Machine-learning estimates, not calculations

monoclinic ZrO2 (P2_1/c), P_Zr-Sn_Zr pair
functional: ML-HSE06
remark: shallow levels aren't counted
transition level ε(+2/+1) measured from the VBM: 0.47 eV

4H-SiC (P63mc), Ge on C's site next to interstitial H
functional: estimated HSE06
remark: shallow levels aren't counted
transition level ε(+1/−1) measured from the VBM: 1.88 eV

bixbyite In2O3 (Ia-3), Cu on In's site next to Zn on In's site
functional: ML-predicted HSE06
remark: shallow levels aren't counted
transition level ε(−1/−2) measured from the VBM: 1.87 eV

alpha-quartz SiO2 (P3221), As on Si's site next to K on Si's site
functional: surrogate HSE06
remark: shallow levels aren't counted
transition level ε(−2/−3) measured from the VBM: 7.05 eV

α-Al2O3, complex of aluminum-site silicon and vanadium in an interstitial position
functional: ML-estimated HSE06
remark: shallow levels aren't counted
transition level ε(0/−1) measured from the VBM: 6.65 eV

ferroelectric orthorhombic HfO2, Cd_Hf-O_i pair
functional: ML-estimated HSE06
remark: shallow levels aren't counted
transition level ε(−2/−4) measured from the VBM: 2.64 eV

cubic Y2O3, Al_Y-Te_O pair
functional: ML-estimated HSE06
remark: shallow levels aren't counted
transition level ε(+2/0) measured from the VBM: 1.91 eV

aluminum nitride (AlN), Nb_Al-Ni_i pair
functional: ML-HSE06
remark: shallow levels aren't counted
transition level ε(+2/+1) measured from the VBM: 2.82 eV

hafnon (HfSiO4), Se_O-Si_O pair
functional: ML-estimated HSE06
remark: shallow levels aren't counted
transition level ε(+6/+4) measured from the VBM: 1.76 eV